Surrogate-model predictions

Within ML-HSE06, Zn in place of one In atom beside a Sc atom occupying an In site in CuAu-type InGaAs2 (an ordered alloy) is found to have a neutral binding energy of -0.03 eV.

Within ML-predicted HSE06, the Si vacancy beside Sc replacing a Si atom in β-Si3N4 is found to have a pair binding energy at total charge +1 of 2.32 eV.

Within ML-HSE06, one Cl atom in place of a host O atom immediately neighbouring one B atom in place of a host Al atom in alpha-Al2O3 [R-3c] is found to have a binding energy of the pair in charge state +2 of 0.79 eV.

Within surrogate HSE06, Mo on Cu's site next to a vacancy of O in cuprite Cu2O is found to have a charge-conserving binding energy for Mo_Cu(0) + v_O(0) → Mo_Cu–v_O(0) of 0.26 eV.

The Mg_Hf-Ta_Zr complex in Hf0.5Zr0.5O2 in hafnia's polar orthorhombic form, with Hf and Zr in alternate (001) planes was studied in ML-predicted HSE06, where its defect-pair binding energy for Mg_Hf(+1) + Ta_Zr(+1) → Mg_Hf–Ta_Zr(+2) equals 0.15 eV.

Substitutional Mn on the Al sublattice paired with a Sc_Al substitution in wurtzite AlN was studied in ML-estimated HSE06, where its complex binding energy, Mn_Al(+2) + Sc_Al(0) → Mn_Al–Sc_Al(+2) equals 0.04 eV.

The Zn_C substitutional defect and As occupying one C site on neighbouring sites in 4H-SiC [P63mc] was studied in ML-estimated HSE06, where its binding energy (positive if they attract) (between neutral defects) equals 2.49 eV.

Be on Hf's site next to Sn on Hf's site in polar orthorhombic HfO2 [Pca21] was studied in surrogate HSE06, where its complex binding energy for total charge -2 equals 0.3 eV.

The Ag_Ti-Si_Ti complex in rutile TiO2 was studied in ML-predicted HSE06, where its pair binding energy at total charge -1 equals 0.39 eV.

The Ca_Be-Si_Be complex in wurtzite BeO was studied in ML-predicted HSE06, where its fixed-charge binding energy (q = -2) equals 0.98 eV.

The nearest-neighbour pair of the Co_i defect and one Sr atom in place of a host Si atom in diamond cubic Si [Fd-3m] was studied in estimated HSE06, where its binding energy with the Fermi level at the valence band's top equals 0.38 eV.

The F_As substitutional defect next to one Si atom in place of a host Ga atom in zinc-blende GaAs was studied in estimated HSE06, where its energy released by the reaction F_As(-2) + Si_Ga(+1) → F_As–Si_Ga(-1) equals 1.25 eV.